Surrogate-model predictions

At the ML-HSE06 level, a nearest-neighbor pair of a Cu interstitial and substitutional Fe on the Zn sublattice in wurtzite ZnO [P63mc] shows a binding energy of the complex formed via Fe_Zn(0) + Cu_i(+1) → Fe_Zn–Cu_i(+1) of 0.3 eV.
At the estimated HSE06 level, Hf on Ga's site next to Zn on Ga's site in InGaZnO4 [P2/m] (an ordered alloy) shows a binding energy of the complex formed via Hf_Ga(+1) + Zn_Ga(-1) → Hf_Ga–Zn_Ga(0) of 0.51 eV.
At the surrogate HSE06 level, a nearest-neighbor pair of the O vacancy and Y replacing a Si atom in α-quartz SiO2 shows a binding energy (positive if they attract) (Y_Si(-1) + v_O(+2) → Y_Si–v_O(+1)) of 4.91 eV.
At the ML-predicted HSE06 level, the first-neighbour pair formed by a vacant O site and one Te atom in place of a host O atom in polar orthorhombic HfO2 shows a charge-conserving binding energy for Te_O(-2) + v_O(-2) → Te_O–v_O(-4) of 1.21 eV.
At the ML-HSE06 level, the nearest-neighbour configuration of Si at a site normally held by Zr and a single Cu atom replacing Hf in HfZrO4 [Pc] (an ordered alloy) shows a binding energy (positive if they attract) (Cu_Hf(-3) + Si_Zr(0) → Cu_Hf–Si_Zr(-3)) of 0.72 eV.
According to ML-HSE06, the Al_Si-N_i complex in silicon has a binding energy in the neutral charge state of 1.64 eV.
At the estimated HSE06 level, a nearest-neighbor pair of a missing As atom and a Ge atom occupying an Al site in cubic AlAs shows an equilibrium binding energy at the valence band's top of -0.39 eV.
According to ML-HSE06, the Pt_C substitutional defect adjacent to one Mg atom in place of a host Si atom in 4H-SiC [P63mc] has a complex binding energy, Mg_Si(+1) + Pt_C(+2) → Mg_Si–Pt_C(+3) of 3.14 eV.
According to estimated HSE06, the nearest-neighbour pair of interstitial C and the Y-on-Hf substitution in zircon-type HfSiO4 has a binding energy (positive if they attract) (Y_Hf(-1) + C_i(-1) → Y_Hf–C_i(-2)) of -0.08 eV.
At the ML-HSE06 level, the Ga interstitial and C on the Ga sublattice side by side in wurtzite GaN shows a neutral complex dissociation energy of 4.29 eV.
According to ML-predicted HSE06, Co substituting for C and the Be_C substitutional defect side by side in diamond (C) has a binding energy of the neutral pair of 5.18 eV.
According to surrogate HSE06, S on O's site next to Zn on Ge's site in quartz-type GeO2 has a binding energy (positive if they attract) (S_O(+2) + Zn_Ge(+1) → S_O–Zn_Ge(+3)) of 4.71 eV.
At the estimated HSE06 level, the Be_Zr-In_Zr pair in monoclinic ZrO2 shows a binding energy, neutral complex from neutral partners of 1.21 eV.
At the surrogate HSE06 level, In on Ge's site next to O on Ge's site in diamond-cubic Ge [Fd-3m] shows a binding energy (positive if they attract) (In_Ge(-1) + O_Ge(0) → In_Ge–O_Ge(-1)) of 1.18 eV.
At the ML-estimated HSE06 level, Ba substituting for B immediately neighbouring O at a site normally held by N in cubic BN shows a pair binding energy for a Fermi level at mid-gap of 2.76 eV.
According to surrogate HSE06, one Ta atom in place of a host Al atom directly beside a single Br atom replacing O in alpha-Al2O3 [R-3c] has a complex binding energy, Br_O(+1) + Ta_Al(+1) → Br_O–Ta_Al(+2) of -0.22 eV.
According to ML-predicted HSE06, La substituting for Zn next to Y in place of one Zn atom in zinc-blende ZnSe [F-43m] has a stabilization energy of the pair in La_Zn(+1) + Y_Zn(+1) → La_Zn–Y_Zn(+2) of -0.3 eV.
According to ML-HSE06, the first-neighbour pair formed by Mg occupying one Ga site and C at a site normally held by As in zinc-blende GaAs [F-43m] has a E_B (neutral) of -0.15 eV.
At the ML-predicted HSE06 level, substitutional Hf on the In sublattice next to S in place of one O atom in bixbyite In2O3 shows an association energy for Hf_In(+1) + S_O(+4) → Hf_In–S_O(+5) of -1.37 eV.
At the ML-estimated HSE06 level, the Cr_i defect as a nearest neighbour of substitutional La on the Si site in beta-Si3N4 shows a neutral binding energy of 3.53 eV.
According to surrogate HSE06, Zr on Ga's site next to a vacancy of Ga in zinc-blende GaSb has a binding energy (positive if they attract) (Zr_Ga(+1) + v_Ga(-3) → Zr_Ga–v_Ga(-2)) of 0.83 eV.
According to estimated HSE06, a B_Ga substitution paired with a Hf_Ga substitution in β-Ga2O3 has a binding energy at E_F = mid-gap of 0.19 eV.
At the surrogate HSE06 level, the Li_i defect immediately neighbouring B substituting for Mg in MgO [Fm-3m] shows an association energy for B_Mg(-2) + Li_i(+1) → B_Mg–Li_i(-1) of 2.12 eV.
At the ML-HSE06 level, the N_O-Ni_i complex in zircon-type ZrSiO4 shows an equilibrium binding energy at mid-gap of 1.07 eV.